- NbSe2/1L MoSe2: ML-r2SCAN+rVV10 unrelaxed work of adhesion 0.3 J m-2
- BaSr2CaBiBS7 (Pc): ML-r2SCAN and r2SCAN+rVV10 electronic dielectric constant 5.6
- NbTeI3 (P2/c): ML-r2SCAN+rVV10 effective mass of electrons 1.6 m_e
- HfO2 (010) (Pbca) on CsAgO (100): ML-r2SCAN+rVV10 with HSE06 band edges barrier height for holes going from HfO2 to CsAgO -1.9 eV
- Ru (I4/mmm), dilute-limit Cu incorporation: ML-DFT-r2SCAN solution energy referenced to the solute's elemental chemical potential 0.8 eV
- ZnH2P2O7 (C2/c): ML-DFT-r2SCAN (remark: without LO-TO splitting) highest phonon wavenumber at q = 0 (without LO–TO splitting) 2972 cm-1
- Na4LiAgAl2F12 (R3), (11-20) surface plane: ML-DFT-r2SCAN ionization energy 6.2 eV
- non-crystalline Ta0.85Ge0.11Al0.04O2.405: ML-r2SCAN+rVV10 (remark: a learned potential made the glass) Young's modulus E 89 GPa
- TaRh3 contact to α-Ga2O3 (11-20): ML-DFT-r2SCAN interfacial energy γ 1.0 J m-2
- HfSeI (Pmmn): ML-rev-vdW-DF2 estimated energy band gap 0.0 eV
- Sr3P14 (P2_1/c), selenium atom occupying a phosphorus lattice site (Se_P): ML-r2SCAN with HSE06 band edges (remark: further charges may be stable) charge-state transition level (+/0) referenced to the VBM 1.6 eV
- Dy7YAg8O16 (Pna2_1), (010) surface plane: ML-DFT-r2SCAN (remark: 4f levels left out) ionization energy 5.5 eV
- N2GaSi2 (I4/mmm): ML-DFT-r2SCAN estimated energy band gap 0.0 eV
- AlAs0.875Sb0.125/InP on InP(001): ML-HSE06+SOC (remark: this method failed a lab check) barrier height for electrons going from AlAs0.875Sb0.125 to InP -0.4 eV
- Ca2Y3Sc3Pt8 (Pm): ML-DFT-r2SCAN formation enthalpy -1.2 eV atom⁻¹
- NaCdP (P-62m): ML-r2SCAN0 electronic dielectric constant 9
- monoclinic TiSnO3 (#11), terbium on the tin site, at the allowed chemical potentials that minimize its formation energy: ML-r2SCAN+rVV10 with HSE06 band edges (remark: further charges may be stable) ΔHf (EF = E_VBM + Eg/2) 1.0 eV
- LiLa6Co2O13 (Cmmm): ML-r2SCAN+U bulk modulus B0 148 GPa
- Hf6IrRh4 (Cmcm), (013) surface plane: ML-DFT-r2SCAN workfunction 3.9 eV
- a-Fe0.74Si0.07B0.19: ML-DFT-r2SCAN (remark: a learned potential made the glass) formation energy per atom 0.0 eV atom⁻¹
- non-crystalline SiNbOxNy (Si:Nb = 65:35, O:N = 63:37): ML-r2SCAN+rVV10 (remark: a learned potential made the glass) formation energy per atom -2.1 eV atom⁻¹
- Al3Pt3Ga8 (Immm), (001) surface plane: ML-DFT-r2SCAN surface energy σ 0.9 J m-2
- Pb(111) on YF3(111) (β-YF3 structure): ML-r2SCAN+rVV10 with HSE06 band edges φBn 4.0 eV
- Ru2IrLa4 (I4/mmm): ML-DFT-r2SCAN modulus of rigidity (G) 22 GPa